Estimated by a model fitted to DFT

{"compound": "monoclinic HfO2", "space_group": "P21/c", "system": "Br-Li pair (Br_O–Li_i)", "method": "estimated hybrid DFT (HSE06)", "binding energy ((Br_O–Li_i)′′ from Br_O′ + Li_i′, isolated defects minus complex) [eV]": 0.37}
{"compound": "θ-Al2O3", "space_group": "C2/m", "system": "As on Al's site next to a vacancy of O", "method": "estimated hybrid DFT (HSE06)", "binding energy ((As_Al–V_O)^{×} from As_Al^{×} + V_O^{×}, isolated defects minus complex) [eV]": 1.59}
{"compound": "cubic In2O3", "system": "Be-N pair (BeIn–NO)", "method": "surrogate hybrid DFT (HSE06)", "binding energy (EF at midgap, isolated defects minus complex) [eV]": 2.8}
{"compound": "low quartz (SiO2)", "system": "Sc-C pair (Sc_Si–C_i)", "method": "ML-estimated hybrid DFT (HSE06)", "binding energy (neutral defects, isolated defects minus complex) [eV]": 3.87}